# ML estimates for possibly hypothetical materials

compound  symmetry  case  method  remark  result
tetragonal Cu1 Ga2 La9 Pd4 Sn2  No. 139  -  ML-r²SCAN  -  Drude plasma frequency 2.32 eV
trigonal Al2 Ca2 S4 Se1  No. 164  (0001) facet, from the bulk band edges  ML-r2SCAN+rVV10  -  IP 5.06 eV
Ba2SrSb6H2O13  P212121  -  ML-r²SCAN  -  G 23.2 GPa
Nb2PtS6 in bilayer form  -  -  ML-r2SCAN+rVV10  this method failed a lab check  work of adhesion (Wad) 0.352 J/m^2